Output of a DFT surrogate for possibly hypothetical materials (not first-principles results).

Cl solute in Al at 750 K
functional: ML-r2SCAN
grain-boundary segregation free energy ΔG_seg: -1.40 eV

S in Ni at 800 K
functional: ML-r2SCAN
grain-boundary segregation free energy ΔG_seg: -1.20 eV

Hg solute in Al at 450 K
functional: ML-r2SCAN
grain-boundary segregation free energy ΔG_seg: -0.45 eV

Ti in Rh at 900 K
functional: ML-r2SCAN
grain-boundary segregation free energy ΔG_seg: -0.15 eV